Approximate values from a learned model (not first-principles results).

compound; space group; theory; remark; maximum zone-center phonon frequency (no LO-TO splitting) [1/cm]
monoclinic Cu3HfO5; Cm; ML-r2SCAN meta-GGA; without LO-TO splitting; 693
orthorhombic Ag2SnO2Se; Cmc21; ML-r2SCAN+rVV10; without LO-TO splitting; 637
orthorhombic YCrO4; Cmcm; ML-r2SCAN+U; without LO-TO splitting; 921
LaYAlAg; Immm; ML-r2SCAN meta-GGA; without LO-TO splitting; 207